# ML estimates

| formula | symmetry | case | theory | remark | result |
|---|---|---|---|---|---|
| Lu6Rh16In7 | Fm-3m | - | ML-DFT-r2SCAN | - | bulk modulus 149 GPa |
| Li₂HgCa (001) | Cmcm | - | ML-DFT-r2SCAN | - | electron work function 3.2 eV |
| Be₄HgTe₅ | I-4m2 | boron at an interstitial site | an ML model of the study of a defect (r2SCAN+rVV10, against HSE06's band edges) | further charges may be stable | defect formation energy E_f (EF at midgap, most favorable chemical potentials) 3.7 eV |
| Co₂MnGeN₄ | P4/mnc | neutral vacant cobalt site, cobalt-rich environment | ML-DFT-r2SCAN | - | defect formation enthalpy ΔHf 1.7 eV |